These calculated values have been blurred a little, so none is exact.

Within approximate DFT-HSE06, the complex binding energy for neutral defects (positive if bound) for a substitutional O dopant neighboring a substitutional As dopant in cubic diamond (carbon) (remark: As_C–O_C(0) has rearranged away from the named sites) comes to 4.7 eV.
System: an O-site vacancy neighboring a N-for-O substitution in α-tin(II) oxide; functional: approximate DFT-HSE06; complex binding energy for neutral defects (positive if bound): about 0.7 eV.
With the approximate DFT-HSE06 functional, the complex binding energy for neutral defects (positive if bound) for a F-for-O substitution neighboring a Ca-for-La substitution in rhombohedral perovskite lanthanum aluminium oxide works out to about 4.8 eV.
For Mg on B's site next to interstitial H in h-BN (P63/mmc), the complex binding energy for neutral defects (positive if bound) at the approximate DFT-HSE06 level of theory is 5.3 eV.
Based on approximate DFT-HSE06, the complex binding energy for neutral defects (positive if bound) for Li at an interstitial site neighboring a S-for-O substitution in monoclinic hafnium(IV) oxide (P21/c) (remark: some electrons of S_O–Li_i(0) may be the host's own; a level of S_O–Li_i may be missing) is estimated at about 0.2 eV.
According to approximate DFT-HSE06, the complex binding energy for neutral defects (positive if bound) for Ag on Zn's site next to Mg on Zn's site in wurtzite ZnO (P63mc) equals about 0.28 eV.
For reference, the approximate DFT-HSE06 complex binding energy for neutral defects (positive if bound) for a Si-for-Al substitution neighboring an O-for-As substitution in B3 aluminium arsenide is 1.90 eV.
Going by approximate DFT-HSE06, the complex binding energy for neutral defects (positive if bound) for a Nb-for-Zr substitution neighboring a Cl-for-O substitution in monoclinic zirconium(IV) oxide should be 0.72 eV.
Using approximate DFT-HSE06, we find that the complex binding energy for neutral defects (positive if bound) for Cu at an interstitial site neighboring a substitutional C dopant in diamond cubic elemental silicon (remark: C_Si–Cu_i(0) is lower with its parts further apart) is -0.97 eV.
Next is a N-site vacancy neighboring a Zn-for-Al substitution in wurtzite aluminium nitride (P63mc), where approximate DFT-HSE06 puts the complex binding energy for neutral defects (positive if bound) at 5.0 eV.
For a system consisting of a S-for-O substitution neighboring a Ge-for-Si substitution in quartz (silicon(IV) oxide) (P3221), the approximate DFT-HSE06 complex binding energy for neutral defects (positive if bound) is about 0.83 eV.
If you need the complex binding energy for neutral defects (positive if bound) for Al on Ga's site next to F on N's site in wurtzite GaN (P63mc), approximate DFT-HSE06 gives about 0.24 eV.
